crystal  symmetry  method  remark  predicted gap slope with log volume [eV]
dysprosium pyrogermanate  P-1  ML-r2SCAN meta-GGA  4f levels left out  -3.96
CrSn3(VO4)6  P21/m  ML-r2SCAN meta-GGA  -  -0.66
CaFeGe(Sb2O7)2  P1  ML-r2SCAN+U  -  -3.12
scandium carbodiimide  R-3c  ML-r2SCAN meta-GGA  -  -0.98
SrCs2CuF6  Imm2  ML-r2SCAN meta-GGA  -  1.59
Gd(OH)2Br  Pnma  ML-r2SCAN meta-GGA  -  -2.93
AgRhF6  P-1  ML-r2SCAN meta-GGA  -  0.03
MgSnSbAs  Cc  ML-r2SCAN+rVV10  -  -4.76
Na2SnO3(TeO3)  R3  ML-r2SCAN meta-GGA  -  -3.95
GeVO3  P4mm  ML-r2SCAN+U  -  -1.24
ReH4V(HPO3)2  Cmc21  ML-r2SCAN+U+rVV10  -  0.51
CaV5O12  P1  ML-r2SCAN+U  -  1.52